Crystal & Space group & Theory & Estimated band gap [eV] \\
\hline
trigonal Hf4Zr3Sb10 & P3m1, #156 & ML-HSE & 0.00 \\
PbGaS2Cl & P321 & ML-HSE & 3.31 \\
NiPdO3 & P21/m & ML-HSE & 2.06 \\
monoclinic CaIrO4 & C2/c, #15 & ML-HSE & 1.66 \\